These calculated values have been blurred a little, so none is exact.

The table lists the approximate HSE06 highest TS energy among impurity hops for O-vacancy-assisted migration of O-site S in bixbyite yttrium oxide (Ia-3, q=0) (remark: At the highest saddle the closed shell isn't the lowest electronic state) as about 2.39 eV.
For Sn migration by the vacancy mechanism in Nb (Im-3m, bcc, on Nb's site, paired with a vacancy of Nb), we find the approximate r2SCAN highest TS energy among impurity hops to be 0.04 eV.
Applied to C-vacancy-assisted migration of C-site Sb in diamond-cubic carbon (Fd-3m, q=-1) (remark: r2SCAN's barrier changed by -0.91 eV from the smaller supercell to the larger, so it may not be converged in the cell's size), approximate r2SCAN gives the highest TS energy among impurity hops as about 10.08 eV.
Within approximate r2SCAN, the highest TS energy among impurity hops for Sn-vacancy-assisted migration of Sn-site Nb in rutile tin dioxide (P4₂/mnm, q=-3) comes to 2.5 eV.
Approximate r2SCAN | F migration by the vacancy mechanism in Sc2O3 (Ia-3, bixbyite, on O's site, paired with a vacancy of O, charge +1) (remark: At the highest saddle the closed shell isn't the lowest electronic state) | highest TS energy among impurity hops | about 2.04 eV
The approximate HSE06 functional places the highest TS energy among impurity hops for O-vacancy-assisted migration of O-site Cl in α-quartz germanium dioxide (P3₁21, q=+3) (remark: The guest and the vacancy have formal charges of one sign, so they may repel, and be kept together only by the definition) at 1.12 eV.
Q: What is the approximate r2SCAN highest TS energy among impurity hops for O-vacancy-assisted migration of O-site Cl in rutile titanium dioxide (P4₂/mnm, q=+3)? A: 1.05 eV.
The approximate r2SCAN prediction for the highest TS energy among impurity hops of Al-vacancy-assisted migration of Al-site Zr in aluminum arsenide (q=-2) is about 0.24 eV.
Using approximate HSE06, we find that the highest TS energy among impurity hops for Ga migration by the vacancy mechanism in C (Fd-3m, diamond-cubic, on C's site, paired with a vacancy of C, charge -2, unpaired electrons: 1) (remark: r2SCAN's barrier changed by -0.39 eV from the smaller supercell to the larger, so it may not be converged in the cell's size) is about 8.50 eV.
The value we adopt for the approximate r2SCAN highest TS energy among impurity hops of B-vacancy-assisted migration of B-site Fe in zinc-blende boron nitride (F-43m, q=-3, unpaired electrons: 1) is 1.69 eV.
For the highest TS energy among impurity hops for S-vacancy-assisted migration of S-site O in zinc-blende ZnS (F-43m, q=+2), the approximate r2SCAN value is about 1.25 eV.
Within the approximate r2SCAN approximation, the highest TS energy among impurity hops for N migration by the vacancy mechanism in Y3Al5O12 (Ia-3d, garnet, on O's site, paired with a vacancy of O, charge -1) (remark: At the highest saddle the closed shell isn't the lowest electronic state) takes the value 2.72 eV.
The highest TS energy among impurity hops for Si-vacancy-assisted migration of Si-site S in silicon (q=+1, unpaired electrons: 1) (remark: The lowest form's or the saddle's largest moves, in the smaller cell and then in HSE06, add up to over 0.8 Å, so HSE06's value is less sure), according to approximate r2SCAN, is 1.22 eV.
Q: What is the approximate r2SCAN highest TS energy among impurity hops for O-vacancy-assisted migration of O-site Cl in rutile tin dioxide (P4₂/mnm, q=+1) (remark: The lowest form has the vacancy as far from the guest as the definition allows, so they may repel, and be kept together only by the definition)? A: about 2.7 eV.
We consider C migration by the vacancy mechanism in Al2O3 (C2/m, θ-phase, on O's site, paired with a vacancy of O, charge -2) (remark: At the highest saddle the closed shell isn't the lowest electronic state), for which the approximate HSE06 highest TS energy among impurity hops is 2.43 eV.
For Al-vacancy-assisted migration of Al-site Sc in aluminum nitride (q=-3), approximate r2SCAN gives the highest TS energy among impurity hops as about 1.81 eV.
The approximate r2SCAN data give the highest TS energy among impurity hops for Sc-vacancy-assisted migration of Sc-site B in bixbyite scandium oxide (Ia-3, q=-3) as 2.20 eV.
Approximate r2SCAN highest TS energy among impurity hops for O-vacancy-assisted migration of O-site F in bixbyite indium oxide (Ia-3, q=+1) (remark: r2SCAN's barrier changed by -0.48 eV from the smaller supercell to the larger, so it may not be converged in the cell's size; The final single points moved r2SCAN's barrier by +0.17 eV, so it depends on the k-points, or on which electronic state a run finds; At the lowest form or the saddle a carrier is only weakly bound, and spreads over much of the supercell): 0.99 eV.
